Surrogate-model predictions

4H-SiC, one Ge atom in place of a host C atom and substitutional Be on the Si site side by side / ML-estimated HSE06 / binding energy (attraction positive) for Be_Si(-2) + Ge_C(0) → Be_Si–Ge_C(-2) 0.55 eV
α-Al2O3 (R-3c), 1NN complex of a single C atom replacing Al with Na substituting for Al / estimated HSE06 / binding energy of the pair in charge state -1 1.74 eV